Rough figures, taken from calculations and perturbed at random.

The predicted transition level ε(+/-) measured from the VBM for Cl_Se–V_Zn in zinc blende ZnSe (#216) (remark: the host may rearrange around Cl_Se–v_Zn(+1)), using approximate HSE06 hybrid DFT, is about -0.09 eV.
According to approximate PBE0, the transition level ε(+/0) measured from the VBM for La_Hf–V_O in polar orthorhombic HfO2 (#29) equals about 3.6 eV.
Using approximate r2SCAN meta-GGA, we find that the transition level ε(0/-) measured from the VBM for Al_Si–C_O in low quartz (SiO2) (remark: Al_Si–C_O(0) has rearranged away from the named sites; Al_Si–C_O(-1) is lower with its parts further apart) is about 2.9 eV.
In the approximate r2SCAN meta-GGA description of P_N–F_i in α-GaN, the transition level ε(+/-) measured from the VBM is about 0.66 eV.
The table lists the approximate HSE06 hybrid DFT transition level ε(0/2-) measured from the VBM for Sc_Hf–Y_Zr in ordered Hf0.5Zr0.5O2 (#7, modeled as an ordered alloy) as 1.20 eV.
Evaluating the transition level ε(-/3-) measured from the VBM for C_Si–P_Si in beta-Si3N4 with approximate HSE06 hybrid DFT gives about 4.0 eV.
The transition level ε(2+/+) measured from the VBM for Al on In's site next to Mg on In's site in bixbyite In2O3 (Ia-3) (remark: the host may rearrange around Al_In–Mg_In(+1); the host may rearrange around Al_In–Mg_In(+2)), according to approximate HSE06 hybrid DFT, is about -0.23 eV.
The transition level ε(0/2-) measured from the VBM for Si_Ge–V_Ge in rutile GeO2 (#136) (remark: the host may rearrange around Si_Ge–v_Ge(0); Si_Ge–v_Ge can rearrange into a lower defect), according to approximate HSE06 hybrid DFT, is about 2.00 eV.
Here the transition level ε(2+/+) measured from the VBM for N_C–O_C in 3C-SiC is given by approximate r2SCAN meta-GGA as 1.21 eV.
This section concerns Mo on In's site next to N on O's site in bixbyite In2O3 (Ia-3) (remark: the host may rearrange around Mo_In–N_O(+7); Mo_In–N_O(+7) may not be converged; the host may rearrange around Mo_In–N_O(+4)), whose transition level ε(7+/4+) measured from the VBM in approximate r2SCAN meta-GGA is -0.5 eV.
